A fitted model's guesses (not simulated directly).

compound, functional, remark, Schottky barrier Φn [eV]
Tl/β-Ga2O3(100) Schottky junction, ML-r²SCAN with HSE06 band edges, this method failed a lab check, 0.29
CaAg/ZnO(0001) Schottky junction, ML-r²SCAN with HSE06 band edges, this method failed a lab check, -0.28
"W5Si3/Si(111) Schottky junction, with B segregation", ML-r²SCAN with HSE06 band edges, this method failed a lab check, 0.62
V2AlC/AlGaN2(0001) Schottky junction, ML-r²SCAN with HSE06 band edges, this method failed a lab check, 1.35
CaAg/SiGe(110) Schottky junction, ML-r²SCAN with HSE06 band edges, this method failed a lab check, 0.67
Sc3In on GaP(110), ML-r²SCAN with HSE06 band edges, this method failed a lab check, 1.01
Zn/β-Ga2O3(100) Schottky junction, ML-r²SCAN with HSE06 band edges, this method failed a lab check, 0.32
PdTe/3C-SiC(100) Schottky junction, ML-r²SCAN with HSE06 band edges, this method failed a lab check, 0.50